Estimates for ideal, clean interfaces

Formula & Theory & Remark & Work of separation [J/m^2] \\
\hline
Sr2Ta2O7 (010) (Cmcm) grown on Cu2CdSnS4 (001) (I-42m) & surrogate r2SCAN+rVV10 & - & 0.4 \\
NiMnSb (110) (F-43m) grown on NbB (010) (Cmcm) & surrogate r2SCAN+rVV10 & - & 3.5 \\
InSe (0001) (R3m) grown on Ca3GeO (110) (Imma) & surrogate r2SCAN+rVV10 & - & 0.7 \\
HfO2 (100) (Pca2_1) grown on Ca3SnO (110) (Pm-3m) & surrogate r2SCAN+rVV10 & - & 1 \\
TaB (111) (Cmcm) grown on SrBi2O4 (100) (C2/m) & surrogate r2SCAN+rVV10 & this method failed a lab check: work of separation & 1.1 \\
Pb (001) bonded to Sr-terminated SrZrO3 (010) & surrogate r2SCAN+rVV10 & this method failed a lab check: a work of adhesion's change between two substrates & 0.6 \\
MgSe2 (110) (Pa-3) grown on RuSi (110) (P2_13) & surrogate r2SCAN+rVV10 & - & 2 \\
SmRh (111) (Pm-3m) grown on TiB2 (10-11) (P6/mmm) & surrogate r2SCAN+rVV10 & - & 3.4 \\
Hf (0001) (P6_3/mmc) grown on BaSe3 (100) (P-42_1m) & surrogate r2SCAN+rVV10 & this method failed a lab check: work of separation & 3.7 \\
Rb2Se (110) (Fm-3m) grown on SiO2 (100) (P4_12_12) & surrogate r2SCAN+rVV10 & - & 1.6 \\
Fm-3m CaTe(100) on C2/c CaAl4O7(100) & surrogate r2SCAN+rVV10 & - & 0.7 \\
TiAl (001) (P4/mmm) grown on ScAuSn (100) (F-43m) & surrogate r2SCAN+rVV10 & this method failed a lab check: work of separation & 3.2 \\
Fm-3m Ag(100) on Ibam Ba2ZnBi2(010) & surrogate r2SCAN+rVV10 & this method failed a lab check: work of separation & 1 \\
Ce (001) bonded to Al-terminated LiAlO2 (101) & surrogate r2SCAN+rVV10 & this method failed a lab check: a work of adhesion's change between two substrates & 2.2 \\
WB2 (0001) (P6_3/mmc) grown on ZrPtGe (001) (Pnma) & surrogate r2SCAN+rVV10 & - & 4.6 \\
Fm-3m HfB12(111) on Fddd TiGe2(010) & surrogate r2SCAN+rVV10 & - & 3.4 \\